Surrogate-model predictions

Q: What does ML-predicted r2SCAN+rVV10 give for I41/amd YSi2(001) on Fd-3m ZnCr2O4(110) (remark: this method failed a lab check: work of separation)?
A: The interface separation energy is 1.73 J m⁻².

Task: estimate the ML-predicted r2SCAN+rVV10 result for CuPd(110) on LaScO3(010) (orthorhombic perovskite structure) (remark: this method failed a lab check: a work of adhesion's change between two substrates).
Answer: work of interfacial separation per unit area 1.37 J m⁻²

Q: What does ML-predicted r2SCAN+rVV10 give for P63/mmc Nb2AlC(10-10) on I4/mmm Ca4Sb2O(001) (remark: this method failed a lab check: work of separation)?
A: The interface separation energy is 1.23 J m⁻².

Task: estimate the ML-predicted r2SCAN+rVV10 result for B20 PdGa(100)/tetragonal MoSi2(001).
Answer: interface separation energy 2.72 J m⁻²

Q: What does ML-predicted r2SCAN+rVV10 give for orthorhombic NbB(010)/cubic Sc3InN(111)?
A: The interface separation energy is 3.45 J m⁻².

Task: estimate the ML-predicted r2SCAN+rVV10 result for cubic LaRu2(110)/cubic AlP(110) (remark: this method failed a lab check: work of separation).
Answer: interface separation energy 2.55 J m⁻²

Q: What does ML-predicted r2SCAN+rVV10 give for tetragonal CuAl2(101)/rhombohedral KHoS2(10-14) (remark: this method failed a lab check: work of separation)?
A: The interface separation energy is 0.93 J m⁻².

Task: estimate the ML-predicted r2SCAN+rVV10 result for Fm-3m NdTe(100) on Fm-3m SnTe(100) (remark: this method failed a lab check: work of separation).
Answer: interface separation energy 0.99 J m⁻²

Task: estimate the ML-predicted r2SCAN+rVV10 result for Fm-3m ThSe(100) on Fm-3m RbF(100) (remark: this method failed a lab check: work of separation).
Answer: interface separation energy 0.42 J m⁻²

Q: What does ML-predicted r2SCAN+rVV10 give for Pm-3m MgAu(100) on Pm-3n Nb3Sn(100)?
A: The interface separation energy is 2.91 J m⁻².

Task: estimate the ML-predicted r2SCAN+rVV10 result for tetragonal HfSiS(001)/hexagonal SrAg5(10-10).
Answer: interface separation energy 1.11 J m⁻²

Q: What does ML-predicted r2SCAN+rVV10 give for Ru(0001) deposited on W-terminated WC(0001) (tungsten carbide structure) (remark: this method has passed no lab check, and failed one on pairs that react)?
A: The work of interfacial separation per unit area is 6.07 J m⁻².

Task: estimate the ML-predicted r2SCAN+rVV10 result for fcc Au(111)/tetragonal Ag2BaGeS4(100) (remark: this method failed a lab check: work of separation).
Answer: interface separation energy 0.9 J m⁻²

Task: estimate the ML-predicted r2SCAN+rVV10 result for I-42d CdGeAs2(110) on P21/c XeF4(10-2).
Answer: interface separation energy 1.24 J m⁻²

Task: estimate the ML-predicted r2SCAN+rVV10 result for cubic CaS(100)/orthorhombic InBr(010).
Answer: interface separation energy 0.36 J m⁻²

Task: estimate the ML-predicted r2SCAN+rVV10 result for perovskite NdRhO3(100)/perovskite YScO3(100).
Answer: interface separation energy 3.3 J m⁻²

Task: estimate the ML-predicted r2SCAN+rVV10 result for fcc Ag(111)/rhombohedral CaSnF6(11-20) (remark: this method failed a lab check: work of separation).
Answer: interface separation energy 0.47 J m⁻²

Task: estimate the ML-predicted r2SCAN+rVV10 result for cubic ZrRh3(110)/cubic Ag2O(110) (remark: this method failed a lab check: work of separation).
Answer: interface separation energy 4.31 J m⁻²

Task: estimate the ML-predicted r2SCAN+rVV10 result for palmierite-type Ba3V2O8(01-12)/cubic CdTe(110).
Answer: interface separation energy 0.38 J m⁻²

Task: estimate the ML-predicted r2SCAN+rVV10 result for Pm-3m CoGa(110) on P42/ncm AuI(001) (remark: this method failed a lab check: work of separation).
Answer: interface separation energy 0.35 J m⁻²

Task: estimate the ML-predicted r2SCAN+rVV10 result for tetragonal MoSi2(101)/ZrSi2-type HfGe2(010).
Answer: interface separation energy 2.81 J m⁻²

Q: What does ML-predicted r2SCAN+rVV10 give for Pm-3m Ni3Si(111) on Fm-3m Ba2MgWO6(100) (remark: this method failed a lab check: work of separation)?
A: The interface separation energy is 1.31 J m⁻².

Task: estimate the ML-predicted r2SCAN+rVV10 result for cubic KCl(110)/tetragonal PbTiO3(210).
Answer: interface separation energy 0.7 J m⁻²

Q: What does ML-predicted r2SCAN+rVV10 give for monoclinic Nb2Se3(10-1)/cubic BaS(100) (remark: this method failed a lab check: work of separation)?
A: The interface separation energy is 0.43 J m⁻².